Estimated by a model fitted to DFT

compound & theory & remark & work of separation [J/m²] \\
\hline
AgScSe$_2$ (10-12) (P-3m1) covered by Sr$_3$SnO (110) (Pm-3m) & ML-r²SCAN+rVV10 & this method failed a lab check: work of separation & 0.86 \\
PdF$_4$ (010) (Fdd2) covered by Mg$_2$PN$_3$ (100) (Cmc2$_1$) & ML-r²SCAN+rVV10 & - & 2.96 \\
NdSF (001) (P4/nmm) covered by AgLaOS (001) (P4/nmm) & ML-r²SCAN+rVV10 & - & 1.23 \\
CdTe (110) (F-43m) covered by SnS$_2$ (0001) (P-3m1) & ML-r²SCAN+rVV10 & - & 0.18 \\
Cmc21 Si2N2O(110) on P2/c ScTaO4(010) & ML-r²SCAN+rVV10 & - & 2.53 \\
VB (111) (Cmcm) covered by Tc (10-11) (P6$_3$/mmc) & ML-r²SCAN+rVV10 & - & 5.65 \\
Sb$_2$Te$_3$ (0001) (R-3m) covered by KBrO$_3$ (11-20) (R3m) & ML-r²SCAN+rVV10 & - & 0.25 \\
Co$_2$Si (100) (Pnma) covered by Y$_4$C$_5$ (110) (Pbam) & ML-r²SCAN+rVV10 & - & 3.42 \\